| Compound | Space group | Case | Functional | Remark | Result |
|---|---|---|---|---|---|
| In6Ga2Sn9Pd63 | P3m1, #156 | - | ML-DFT (r2SCAN) | without LO-TO splitting | highest optical phonon frequency at Γ 224 cm-1 |
| SrFeRhAs2 | I-4m2 | - | ML-DFT (r2SCAN) | - | plasma frequency 2.09 eV |
| AgZn2GaO4 | I-42m, #121 | point defect Ge_Ga | ML-r²SCAN with HSE06 band edges | further charges may be stable | (+/0) donor level above the valence band 1.61 eV |
| GaAs1−xSbx (x = 0.8125)/In0.5625Al0.4375As0.6875Sb0.3125 (substrate: In0.375Ga0.625As(001)) | - | - | ML-HSE06 + SOC | this method failed a lab check | valence band lineup (first layer measured from the second layer) 0.49 eV |
| KPuTaO6 | Imma, #74 | - | ML-DFT (r2SCAN) | - | conduction-band effective mass 3.9 mₑ |
| In0.5Al0.0625Ga0.4375As/In0.75Ga0.25As0.625P0.375 (substrate: InP(001)) | - | - | ML-HSE06 + SOC | this method failed a lab check | conduction band lineup (second layer measured from the first layer) -0.01 eV |
| Hf5Co2Pd4Sn2Sb3 | I-4m2, #119 | - | ML-DFT (r2SCAN) | - | G 63 GPa |
| InxGa1−xP (x = 0.3125)/Si1−xGex (x = 0.59375) (substrate: GaAs(001)) | - | - | ML-HSE06 + SOC | this method failed a lab check | conduction band lineup (second layer measured from the first layer) -0.37 eV |
| RbSrY9Pa2O18 | Fm-3m, #225 | - | ML-DFT (r2SCAN) | - | bulk modulus B 132 GPa |
| YAl2ZnSi3N7 | P212121, #19 | - | ML-r²SCANh | - | estimated VBM–CBM gap 2.76 eV |
| amorphous (SiO2)0.925(Nb2O5)0.075 | - | - | ML-r²SCAN with HSE06's shift | a learned potential made the glass; this method failed a lab check | estimated E_Tauc 5.16 eV |
| single-layer MoSSe (Se side down)/AuAl2(111) interface | - | - | ML-r²SCAN+rVV10 with HSE06 band edges | this method failed a lab check | n-SBH 0.73 eV |
| Zr2Cu3Fe | P63/mmc, #194 | (10-11) facet | ML-DFT (r2SCAN) | - | E_vac − E_F 3.61 eV |
| Rb2Ge2Se5 | C2/c, #15 | (010) facet, from the bulk band edges | ML-r²SCAN+rVV10 | - | E_vac − E_VBM 5.01 eV |
| amorphous Sb33Te61S6 | - | - | ML-r²SCAN with HSE06's shift | a learned potential made the glass; this method failed a lab check | estimated E_Tauc 0.64 eV |
| Zn5MnO4(BO3)2 | Pmc21, #26 | - | ML-r²SCAN+U | - | estimated VBM–CBM gap 0.45 eV |
| P4/nmm ZrSiS(001) on F-43m BeS(100) | - | - | ML-r²SCAN+rVV10 with HSE06 band edges | this method failed a lab check | n-SBH 2.90 eV |
| amorphous (ZrO2)0.385(SnO2)0.373(In2O3)0.137(Ga2O3)0.106 | - | - | ML-r²SCAN+rVV10 | a learned potential made the glass | energy of formation -2.41 eV per atom |
| HfAl3/AlGaAs2(001) interface | - | - | ML-r²SCAN with HSE06 band edges | this method failed a lab check | n-SBH 0.73 eV |
| Ni2Be6Si | R3m | (11-20) surface | ML-DFT (r2SCAN) | - | E_vac − E_F 4.84 eV |
| AgCu3Al4Se8 | P1 | - | ML-DFT (r2SCAN) | without LO-TO splitting | highest optical phonon frequency at Γ 378 cm-1 |
| RaFeAlO4 | P4122, #91 | evaluated at temperature T = 300 K | ML-r²SCAN+U | - | k_L (no isotope scattering) 2.83 W m-1 K-1 |
| HfO2 covered by GaMg | - | - | ML-DFT (r2SCAN) | a learned potential made the glass | unrelaxed work of adhesion 1.92 J m-2 |
| Pr3Hf4Ga6Co3Sn3 | Cmce, #64 | - | ML-DFT (r2SCAN) | 4f levels left out | estimated VBM–CBM gap 0.00 eV |
| ordered Cd0.75Zn0.25S | P-43m, #215 | point defect Li_Cd | ML-r²SCAN with HSE06 band edges | further charges may be stable | (0/-) acceptor level above the valence band 0.29 eV |
| SrMnNi4W2O12 | P4/mmm, #123 | - | ML-r²SCAN+U | - | bulk modulus B 182 GPa |
| La6Ga23 | Fm-3m, #225 | (100) facet | ML-RPBE | - | ΔE_O (RPBE) -1.38 eV |
| Ca2Zn2SnN4 | R-3m, #166 | - | ML-DFT (r2SCAN) | - | bulk modulus B 145 GPa |
| BaGa2As2 | P2/m, #10 | - | ML-r²SCAN+rVV10 | - | bulk modulus B 53 GPa |
| Hf4Ni2ZrGa | R-3m, #166 | - | ML-DFT (r2SCAN) | - | bulk modulus B 130 GPa |
| TmTaC2 | Pnma | - | ML-DFT (r2SCAN) | - | E_form -0.68 eV per atom |
| Ba4Bi3SnO12 | Im-3m, #229 | - | ML-DFT (r2SCAN) | - | estimated VBM–CBM gap 0.00 eV |